Surrogate-model predictions

At the estimated HSE06 level, the complex formed by the cobalt interstitial and a substitutional bismuth impurity in elemental silicon-I shows a binding energy for Bi_Si^{+} + Co_i^{+} -> (Bi_Si–Co_i)^{2+} (> 0 is attractive) of -0.42 eV. According to surrogate r2SCAN, migration of the platinum interstitial in orthorhombic yttrium trifluoride (Pnma) (neutral) has a migration barrier of 1.18 eV. At the estimated HSE06 level, the complex formed by iron on the aluminum site and arsenic on the nitrogen site in w-aluminium nitride (remark: shallow levels aren't counted) shows a (3+/2+) defect level above the top of the valence band of 0.41 eV. At the surrogate HSE06 level, the complex formed by tin on the zirconium site and carbon on the oxygen site in monoclinic zirconium oxide (P21/c) (remark: shallow levels aren't counted) shows a (2+/2-) defect level above the top of the valence band of 3.06 eV. At the estimated HSE06 level, Zr on Sc's site next to interstitial Cr in cubic Sc2O3 (Ia-3) shows a binding energy for Zr_Sc^{-} + Cr_i^{0} -> (Zr_Sc–Cr_i)^{-} (> 0 is attractive) of 0.92 eV. At the ML-r2SCAN level, vacancy-assisted diffusion of substitutional cadmium on molybdenum sites in bcc molybdenum (Im-3m) shows a migration barrier of 1.58 eV. At the surrogate r2SCAN level, migration of the carbon interstitial in ordered zinc-blende Si0.5Ge0.5 (F-43m) (-2 charge state) shows a migration barrier of 0.83 eV. At the ML-HSE06 level, the complex formed by interstitial fluorine and beryllium on the calcium site in α-calcium difluoride (remark: shallow levels aren't counted) shows a (+/0) defect level above the top of the valence band of 1.61 eV. At the ML-HSE06 level, Ga on W's site next to a vacancy of W in 2H-WSe2 (P63/mmc) shows a binding energy for Ga_W^{-} + V_W^{-} -> (Ga_W–V_W)^{2-} (> 0 is attractive) of 0.7 eV. At the estimated HSE06 level, the complex formed by the cobalt interstitial and lutetium on the titanium site in tetragonal strontium titanium oxide (I4/mcm) shows a binding energy for Lu_Ti^{-} + Co_i^{2+} -> (Lu_Ti–Co_i)^{+} (> 0 is attractive) of 0.11 eV. At the ML-predicted HSE06 level, C on Zn's site next to Hf on Zn's site in wurtzite ZnO (P63mc) shows a binding energy for C_Zn^{0} + Hf_Zn^{2+} + e⁻ -> (C_Zn–Hf_Zn)^{+} (> 0 is attractive) of 1.1 eV. At the surrogate HSE06 level, the complex formed by titanium on the hafnium site and lutetium on the hafnium site in polar orthorhombic hafnium dioxide (Pca21) (remark: shallow levels aren't counted) shows a (2-/3-) defect level above the top of the valence band of 5.37 eV.